Q: What does ML-r2SCAN with HSE06 band edges give for LaRh3 on InGaAs2(001) (remark: this method failed a lab check)?
A: The n-type barrier height is -0.25 eV.

Q: What does ML-r2SCAN with HSE06 band edges give for Rh2Sn on a β-Ga2O3 (001) substrate (remark: this method failed a lab check)?
A: The n-type barrier height is 1.06 eV.

Q: What does ML-r2SCAN with HSE06 band edges give for VPt3 on InAs(110) (remark: this method failed a lab check)?
A: The n-type barrier height is -0.42 eV.

Task: estimate the ML-r2SCAN with HSE06 band edges result for Hf2Pd on a GaN (0001) substrate (remark: this method failed a lab check).
Answer: n-type barrier height 0.94 eV

Q: What does ML-r2SCAN with HSE06 band edges give for WB2 on AlGaSb2(110) (remark: this method failed a lab check)?
A: The n-type barrier height is 0.26 eV.

Q: What does ML-r2SCAN with HSE06 band edges give for ErGa3 on a GaN (0001) substrate (remark: this method failed a lab check; 4f levels left out)?
A: The n-type barrier height is 0.82 eV.

Q: What does ML-r2SCAN with HSE06 band edges give for YTe on a c-BN (001) substrate (remark: this method failed a lab check)?
A: The n-type barrier height is 3.13 eV.

Q: What does ML-r2SCAN with HSE06 band edges give for ScRh on a Si (110) substrate, with segregated In (remark: this method failed a lab check)?
A: The n-type barrier height is 0.41 eV.